ML-r2SCAN with HSE06 band edges predicts that Cu incorporated on the B sublattice in Al2Sn(BO3)2F2 (I41/amd, no. 141) (remark: further charges may be stable) has a transition level above valence band (0/-1) of 2.06 eV. ML-r2SCAN+rVV10 predicts that Pm-3m LuMg(100) on F-43m GaP(110) (remark: this method failed a lab check) has a work of separation of 2.73 J/m². ML-DFT-r2SCAN gives a (211) slab of Fe3 Ti5 (Im-3m, No. 229) an adsorption energy of Cl by r2SCAN of -2.95 eV. ML-DFT-HSE06 gives NaMgBiWO6 (R3) an estimated band gap of 4.04 eV. ML-DFT-r2SCAN predicts that the (100) surface of Ba4GaO (Cmcm) has a work function of 2.20 eV. ML-DFT-HSE06 predicts that F4 Na1 Ru1 (P21/c, No. 14) has an estimated band gap of 2.65 eV. ML-r2SCAN+rVV10 predicts that monolayer MoSi2N4 on AuIn2(111) has a unrelaxed work of separation of 0.29 J/m². ML-DFT-HSE06 gives Rb2KInF6 (I4/m) an estimated band gap of 7.61 eV. ML-HSE06 + spin-orbit coupling predicts that the InAs/CdS1−xSex (x = 0.3125) heterojunction on a (001) InP substrate (remark: this method failed a lab check) has an electron barrier from the first layer into the second of 0.23 eV. ML-DFT-r2SCAN gives Ge2 La1 O7 Sc1 (P21/c, No. 14) (temperature: 300) a mean lattice thermal conductivity with one isotope of each element at 300 K by the Boltzmann equation in r2SCAN of 3.8 W/(m K). ML-DFT-HSE06 gives CsInGa2Cl8 (P-3) an estimated band gap of 4.63 eV. ML-r2SCAN+rVV10 predicts that bilayer AsI3 (remark: this method failed a lab check) has a work of separation of 0.209 J/m². ML-DFT-r2SCAN gives a neutral vacancy on the silicon sublattice (VSi) in Cu4 Rh1 S7 Si2 (P1, No. 1) (Si-rich) a formation energy of 3.24 eV. ML-r2SCAN+rVV10 predicts that the TaRhTe4 homobilayer (remark: this method failed a lab check) has a work of separation of 0.356 J/m². ML-RPBE predicts that the (001) surface of Mo5Be2B4 (Cmmm) has an adsorption energy of OOH by RPBE of 2.33 eV. ML-DFT-r2SCAN predicts that CaMgO2 (P4/n) has a shear modulus of 43.7 GPa.